Surrogate-model predictions for materials that may not exist:

Sr2OF2 in P42/nmc / ML-r²SCAN / static dielectric constant ε0 8.0
CeTh6HfO16 in F-43m / ML-r²SCAN / static dielectric constant ε0 25.4
Cl4 Ge1 Hg2 I3 Rb1 in R3m, No. 160 / ML-r²SCAN and r²SCAN+rVV10 / static dielectric constant ε0 15.1
Gd1 H1 O5 S1 in P2_1/c, No. 14 / ML-r²SCAN and HSE06 / static dielectric constant ε0 9.5